Estimates from a network trained on simulations for materials that may not exist

triclinic MgFeC2O6 (P-1, triclinic), temp. 300 K / ML-r²SCAN+U / isotopically pure lattice thermal conductivity: 9.6 W m-1 K-1
L-Ta3LiO8 / ML-r2SCAN / r2SCAN-BTE orientationally averaged lattice thermal conductivity at room temperature in the isotopically pure limit: 3.3 W m-1 K-1
tetragonal AuNa5O2Se (P4/mmm, tetragonal) / ML-r2SCAN / r2SCAN-BTE orientationally averaged lattice thermal conductivity at room temperature in the isotopically pure limit: 2.22 W m-1 K-1
tetragonal CaK2O2 (I4/mmm, tetragonal), temp. 300 K / ML-r²SCAN+U / isotopically pure lattice thermal conductivity: 2.76 W m-1 K-1